{"compound": "YMg8H2Pd4", "space_group": "C2/m", "method": "ML-r2SCAN", "energy of the lowest-lying plasmon [eV]": 11.2}
{"compound": "H6 S4 Tc1 Te4", "space_group": "C2/m, #12", "method": "ML-r²SCAN + SOC", "energy separation of the spin-split valence bands [meV]": 0.00}